Output of a DFT surrogate for known or invented materials (not first-principles results).

crystal & symmetry & system & functional & remark & result \\
\hline
hexagonal GaB11O17(0001) slab & P6_3/mmc, #194 & - & ML-r2SCAN & - & ionization energy 6.95 eV \\
amorphous Sn16S84 & - & - & ML-r2SCAN with HSE06's shift & a learned potential made the glass; this method failed a lab check & estimated Tauc gap 1.64 eV \\
monolayer GaS supported on 1T-TaSe2 & - & - & ML-r2SCAN+rVV10 with HSE06 band edges & this method failed a lab check & φ_Bn 1.41 eV \\
amorphous W82Hf18 oxide & - & - & ML-r2SCAN+rVV10 & a learned potential made the glass & gravimetric density 5.75 g cm⁻³ \\
YRh2 on AlGaN2(10-10) & - & - & ML-r2SCAN with HSE06 band edges & this method failed a lab check & φ_Bn 2.34 eV \\
GaAs/In0.5625Al0.4375P on AlAs0.875Sb0.125(110) & - & - & ML-HSE06 with spin–orbit coupling & this method failed a lab check & conduction band discontinuity ΔE_c (positive if higher in In0.5625Al0.4375P) 0.41 eV \\
orthorhombic AlSrB3O7(110) slab & Cmme, #67 & - & ML-r2SCAN & - & E_surf 1.23 J/m2 \\
bcc molybdenum & - & Cr in dilute solid solution & ML-r2SCAN & - & dissolution energy from the elemental solute 0.20 eV \\
tetragonal Zn3Ba5O & P4/mmm, #123 & - & ML-r2SCAN+rVV10 & - & formation energy per atom -0.71 eV per atom \\
SrLi2GeSe2S2 & C2 & - & ML-r2SCAN & - & estimated bandgap energy 2.23 eV \\
MoO3(100) with a RuAl(110) overlayer & - & - & ML-r2SCAN+rVV10 with HSE06 band edges & - & φ_Bn 0.34 eV \\
monoclinic ZnK2SiTe4 & P2/m, #10 & - & ML-r2SCAN+rVV10 & - & estimated bandgap energy 0.26 eV \\